Surrogate-model predictions

crystal, method, remark, work of separation [J/m²]
I-42d MgGeAs2(100) on I-42d CdGeAs2(100), ML-r²SCAN+rVV10, -, 1.1
Cmcm TaB(010) on R-3c AlF3(01-12), ML-r²SCAN+rVV10, this method failed a lab check: work of separation, 1.2
P6_3/mmc Ti2AlC(0001) deposited on Pmmn TaNi3(100), ML-r²SCAN+rVV10, -, 5
AgMg(110) on MgSiN2(100) (β-NaFeO2 structure), ML-r²SCAN+rVV10, this method failed its lab check, 1.7
Fm-3m PaAs(100) deposited on Fd-3m Ge(111), ML-r²SCAN+rVV10, this method failed a lab check: work of separation, 1.6
Pm-3m ZrRu(110) deposited on P4_2/mnm MgF2(110), ML-r²SCAN+rVV10, this method failed a lab check: work of separation, 1
P6_3/mcm Hf5Si3(10-11) deposited on Pm-3m ScPt3(110), ML-r²SCAN+rVV10, -, 5
Fm-3m LaMg3(111) deposited on P6_3mc GaN(10-10), ML-r²SCAN+rVV10, this method failed a lab check: work of separation, 2.5
Cmcm TaB(001) deposited on Fd-3m SrPd2(110), ML-r²SCAN+rVV10, -, 3.5
P63/mcm Zr5Ge3(10-10) on Pnma YScO3(100), ML-r²SCAN+rVV10, this method failed a lab check: work of separation, 2.3
Fm-3m TaC(100) deposited on P-4m2 InGaSb2(100) [zincblende (110)], ML-r²SCAN+rVV10, this method failed a lab check: work of separation, 0.8
I4/m Nb4N5(100) deposited on Pnma PtSi(011), ML-r²SCAN+rVV10, -, 1.9
Pm-3m NbRh3(111) on Fm-3m Ba2MgWO6(111), ML-r²SCAN+rVV10, this method failed a lab check: work of separation, 1.8
P42/nmc Nb4O5(100) on I4/mmm In(001), ML-r²SCAN+rVV10, -, 2
I4/mmm Sr3Ti2O7(001) on Pm-3m TlCl(100), ML-r²SCAN+rVV10, -, 0.4
Cmc2_1 Bi2GeO5(110) deposited on P-43m Cu3TaSe4(110), ML-r²SCAN+rVV10, -, 0.9
P6_3/mmc Ru(10-11) deposited on Pnma Pd3B(110), ML-r²SCAN+rVV10, -, 4.3
Fddd RuAl2(111) on P42/mnm SnO2(110), ML-r²SCAN+rVV10, -, 2.2
P-6m2 TaN(10-10) deposited on Fm-3m AgCl(100), ML-r²SCAN+rVV10, this method failed a lab check: work of separation, 0.7
R-3m RbLuSe2(10-14) on I4/mmm La2O2Te(103), ML-r²SCAN+rVV10, -, 1.1
Pnnm OsSb2(101) deposited on R-3m NaLuS2(0001), ML-r²SCAN+rVV10, -, 0.5
P2/c InTaO4(110) deposited on Fm-3m SrO(100), ML-r²SCAN+rVV10, -, 1.1
I-42d CuInTe2(001) on Fm-3m NaI(100), ML-r²SCAN+rVV10, -, 0.2
P63/mmc Nb2AlC(10-10) on Pmn21 WTe2(001), ML-r²SCAN+rVV10, -, 0.9
C2/m Nb2Se(100) deposited on Pm-3m TiTc(110), ML-r²SCAN+rVV10, -, 3
I-42d ZnGeAs2(110) deposited on Ibam Ba2ZnAs2(010), ML-r²SCAN+rVV10, -, 0.7
Fm-3m Pd(100) deposited on P6_3/mcm Zr5Si3(10-10), ML-r²SCAN+rVV10, -, 5.2
Pn-3m Ag2O(100) deposited on P-42_1m BaS3(001), ML-r²SCAN+rVV10, -, 1.1
P4/mmm NbRu(101) deposited on Fm-3m LiI(100), ML-r²SCAN+rVV10, this method failed a lab check: work of separation, 0.7
Fdd2 Sr3P4(010) on P63mc GaN(11-20), ML-r²SCAN+rVV10, -, 0.9
P-6m2 ZrTe(11-20) on R-3m Bi4Se3(0001), ML-r²SCAN+rVV10, -, 1.3
F-43m AlAs(110) deposited on Pa-3 PtP2(110), ML-r²SCAN+rVV10, -, 1.8